Crystal & Symmetry & System & Theory & Remark & Result \\
\hline
CdHgMg2S4 & I-42m & Rh replacing Cd & ML-DFT-HSE06 & further charges may be stable & transition level above valence band (+1/0) 0.93 eV \\
TiAl(101) on In2O3(110) (bixbyite structure) & - & - & ML-r²SCAN+rVV10 with HSE06 band edges & - & electron barrier -0.59 eV \\